Surrogate-model predictions

[estimated HSE06 hybrid DFT] monoclinic HZO (HfZrO4) (Pc), B–Zn defect pair (BHf–ZnHf), long-range-ordered alloy: complex binding energy for B_Hf^1+ + Zn_Hf^0 → (B_Hf-Zn_Hf)^1+ (isolated defects minus complex) = 1.57 eV
[ML-HSE06 hybrid DFT] 4H-silicon carbide (P63mc), Be–N defect pair (Be_Si–N_i): complex binding energy for neutral pair from neutral constituents (isolated defects minus complex) = 3.46 eV
[ML-estimated HSE06 hybrid DFT] magnesium oxide (MgO), Fe–F defect pair (Fe_Mg–F_i): complex binding energy for Fe_Mg^1+ + F_i^0 → (Fe_Mg-F_i)^1+ (isolated defects minus complex) = 0.76 eV
[ML-predicted HSE06 hybrid DFT] cubic calcium fluoride (CaF2) (Fm-3m), I–N defect pair (IF–NF): complex binding energy for I_F^1+ + N_F^2+ → (I_F-N_F)^3+ (isolated defects minus complex) = 1.96 eV
[ML-estimated HSE06 hybrid DFT] zinc telluride (ZnTe), Mn–Zn defect pair (Mn_i–Zn_i): complex binding energy for neutral pair from neutral constituents (isolated defects minus complex) = 0.57 eV
[ML-estimated HSE06 hybrid DFT] θ-alumina (C2/m), P–Cu defect pair (P_O–Cu_i): complex binding energy for P_O^1- + Cu_i^1- → (P_O-Cu_i)^2- (isolated defects minus complex) = 0.6 eV
[estimated HSE06 hybrid DFT] gallium arsenide (GaAs), Mo–Ga defect pair (Mo_Ga–Ga_i): complex binding energy for neutral pair from neutral constituents (isolated defects minus complex) = 1.41 eV
[ML-HSE06 hybrid DFT] tungstenite (tungsten disulfide) (P63/mmc), C–Sn defect pair (CS–SnW): complex binding energy for p-type limit, EF = Ev (isolated defects minus complex) = 0.23 eV
[ML-predicted HSE06 hybrid DFT] gallium nitride (GaN), F–Ga defect pair (F_N–Ga_i): complex binding energy for p-type limit, EF = Ev (isolated defects minus complex) = -2.47 eV
[estimated HSE06 hybrid DFT] rutile tin dioxide (P42/mnm), Be–Cd defect pair (BeSn–CdSn): complex binding energy for Be_Sn^0 + Cd_Sn^0 → (Be_Sn-Cd_Sn)^0 (isolated defects minus complex) = 1.58 eV
[ML-predicted HSE06 hybrid DFT] β-silicon nitride, Mn–Y defect pair (MnSi–YSi): complex binding energy for EF = Ev + Eg/2 (isolated defects minus complex) = -0.36 eV
[ML-estimated HSE06 hybrid DFT] β-gallium oxide, Ag–Fe defect pair (AgGa–FeGa): complex binding energy for neutral pair from neutral constituents (isolated defects minus complex) = 0.24 eV
[ML-estimated HSE06 hybrid DFT] α-quartz silica (P3221), C–Nb defect pair (CO–NbSi): complex binding energy for C_O^0 + Nb_Si^0 → (C_O-Nb_Si)^0 (isolated defects minus complex) = 2.28 eV
[ML-HSE06 hybrid DFT] tetragonal SrTiO3 (I4/mcm), Ga on Sr's site next to Sc on Ti's site: complex binding energy for Ga_Sr^1- + Sc_Ti^1- → (Ga_Sr-Sc_Ti)^2- (isolated defects minus complex) = -0.05 eV
[ML-predicted HSE06 hybrid DFT] zinc-blende SiGe (F-43m), B on Ge's site next to P on Ge's site, an ordered alloy: complex binding energy for B_Ge^1- + P_Ge^1+ → (B_Ge-P_Ge)^0 (isolated defects minus complex) = 0.2 eV
[ML-predicted HSE06 hybrid DFT] bixbyite In2O3 (Ia-3), Zn on In's site next to interstitial Mn: complex binding energy for Zn_In^0 + Mn_i^3+ → (Zn_In-Mn_i)^3+ (isolated defects minus complex) = 2.18 eV
[surrogate HSE06 hybrid DFT] alpha-quartz germanium dioxide (P3121), As–Zn defect pair (AsGe–ZnGe): complex binding energy for As_Ge^1+ + Zn_Ge^0 → (As_Ge-Zn_Ge)^1+ (isolated defects minus complex) = 0.54 eV
[ML-estimated HSE06 hybrid DFT] baddeleyite (zirconia), Al–Na defect pair (AlZr–NaZr): complex binding energy for neutral pair from neutral constituents (isolated defects minus complex) = 1.87 eV
[ML-HSE06 hybrid DFT] CuAu-I ordered InGaAs2 (P-4m2), B on In's site next to Ta on Ga's site, an ordered alloy: complex binding energy for B_In^0 + Ta_Ga^1+ → (B_In-Ta_Ga)^1+ (isolated defects minus complex) = 0.1 eV
[estimated HSE06 hybrid DFT] zinc-blende GaP (F-43m), N on P's site next to W on Ga's site: complex binding energy for N_P^0 + W_Ga^0 → (N_P-W_Ga)^0 (isolated defects minus complex) = 0.46 eV
[estimated HSE06 hybrid DFT] aluminum nitride (AlN), Ca–W defect pair (CaAl–WAl): complex binding energy for Ca_Al^1- + W_Al^2+ → (Ca_Al-W_Al)^1+ (isolated defects minus complex) = 1.17 eV
[ML-predicted HSE06 hybrid DFT] indium phosphide (InP), Cu–P defect pair (CuIn–PIn): complex binding energy for Cu_In^2- + P_In^2+ → (Cu_In-P_In)^0 (isolated defects minus complex) = 1.19 eV
[estimated HSE06 hybrid DFT] diamond cubic Si (Fd-3m), Cl on Si's site next to Se on Si's site: complex binding energy for Cl_Si^2+ + Se_Si^1+ → (Cl_Si-Se_Si)^3+ (isolated defects minus complex) = 1.71 eV
[estimated HSE06 hybrid DFT] BN (F-43m), F on N's site next to Y on B's site: complex binding energy for F_N^0 + Y_B^0 → (F_N-Y_B)^0 (isolated defects minus complex) = 2.41 eV
[surrogate HSE06 hybrid DFT] tetragonal hafnium silicate (HfSiO4) (I41/amd), I–Cu defect pair (I_O–Cu_i): complex binding energy for I_O^1+ + Cu_i^2+ → (I_O-Cu_i)^3+ (isolated defects minus complex) = -0.33 eV
[ML-estimated HSE06 hybrid DFT] rutile titanium dioxide, S–Zn defect pair (SO–ZnTi): complex binding energy for S_O^6+ + Zn_Ti^2- → (S_O-Zn_Ti)^4+ (isolated defects minus complex) = 1.62 eV
[surrogate HSE06 hybrid DFT] cubic yttrium oxide (Ia-3), Mn interstitial neighboring the vanadium interstitial: complex binding energy for Mn_i^1- + vanadium_i^1- → (Mn_i-vanadium_i)^2- (isolated defects minus complex) = 0.43 eV
[surrogate HSE06 hybrid DFT] cubic scandium oxide, Ca–Te defect pair (CaSc–TeO): complex binding energy for neutral pair from neutral constituents (isolated defects minus complex) = 1.86 eV
[ML-predicted HSE06 hybrid DFT] 2H-molybdenum disulfide, Zn–Mn defect pair (Zn_Mo–Mn_i): complex binding energy for Zn_Mo^2- + Mn_i^2+ → (Zn_Mo-Mn_i)^0 (isolated defects minus complex) = 2.31 eV
[ML-HSE06 hybrid DFT] zircon-type ZrSiO4, Ba–Ta defect pair (BaSi–TaZr): complex binding energy for neutral pair from neutral constituents (isolated defects minus complex) = 3.89 eV
[surrogate HSE06 hybrid DFT] HfO2 (Pca21), Cd on Hf's site next to Cu on Hf's site: complex binding energy for Cd_Hf^2- + Cu_Hf^1- → (Cd_Hf-Cu_Hf)^3- (isolated defects minus complex) = 0.24 eV
[ML-HSE06 hybrid DFT] sphalerite (zinc sulfide), Cl–Cu defect pair (ClS–CuZn): complex binding energy for neutral pair from neutral constituents (isolated defects minus complex) = 3.35 eV